All values below are estimates from a machine-learned model of what the named method would give, not calculations or measurements. Some random noise has been added.

Estimated HSE06 predicts the binding energy (cost of moving the two defects far apart, all species neutral) for the Cl-on-F substitution in the first coordination shell of interstitial O in fluorite CaF2 to be 0.4 eV.
Using estimated HSE06, we find that the pair binding strength (energy by which the neutral pair lies below its separate neutral constituents) for the first-neighbour pair formed by the As_P substitutional defect and La on the In sublattice in InP is 0.8 eV.
The predicted defect-pair binding energy for a defect pair in zircon, ZrSiO4 with W at an interstitial site next to interstitial Li (remark: all defects neutral), using estimated HSE06, is 0.3 eV.
In this work, the defect-pair binding energy (all species neutral, positive for attraction) for an empty La lattice site in La2O3 after capturing Pt at an interstitial site at the estimated HSE06 level is 6.36 eV.
This section concerns H at an interstitial site adjacent to an interstitial Nb atom in TiO2 (I41/amd) (remark: all defects neutral), whose defect-pair binding energy in estimated HSE06 is about -0.3 eV.
With exchange and correlation described by estimated HSE06, the defect-pair binding energy for an extra H atom between lattice sites immediately neighbouring Co at an interstitial site in orthorhombic Si2N2O (remark: all defects neutral) is 2.1 eV.
We consider an interstitial Na atom with a single Zn interstitial as its nearest neighbour in BeO (remark: all defects neutral), for which the estimated HSE06 pairwise binding energy is about 0.7 eV.
According to estimated HSE06, the pair binding energy for As at a site normally held by Zn directly beside a vacant Zn site in ZnTe (F-43m) (remark: all defects neutral) equals 2.3 eV.
Estimated defect-defect binding energy for the nearest-neighbour configuration of a single N adatom and an adsorbed Li atom in monolayer MoTe2 (remark: all defects neutral) (estimated HSE06): 2.14 eV.
Estimated HSE06 puts the neutral binding energy (referenced to the two isolated neutral defects, positive if pairing is favoured) for the Pt_La substitutional defect directly beside an interstitial Pd atom in rhombohedral LaAlO3 at about 3.42 eV.
If you need the defect binding energy (pair and separate parts all uncharged, positive means bound) for the defect formed when the V_Hf defect captures O at an interstitial site in HfZrO4 (Pc), estimated HSE06 gives 3.3 eV.
Result for the first-neighbour pair formed by substitutional F on the S site and the H-on-S substitution in monolayer WS2, estimated HSE06 level, neutral binding energy (referenced to the two isolated neutral defects, positive if pairing is favoured): 1.4 eV.
Method: estimated HSE06; property: pair binding strength (energy by which the neutral pair lies below its separate neutral constituents); structure: the Ag interstitial paired with the Sb-on-O substitution at nearest-neighbour distance in litharge-type SnO; value: about 0.9 eV.
The estimated HSE06 result for the association energy (energy released on pairing, with all species neutral) of the Ni-on-Ga substitution in the first coordination shell of the Pt interstitial in β-Ga2O3 is 0.6 eV.
In estimated HSE06, the defect binding energy (pair and separate parts all uncharged, positive means bound) associated with a single S interstitial as a nearest neighbour of substitutional vanadium on the Sn site in litharge-type SnO is about 2.7 eV.
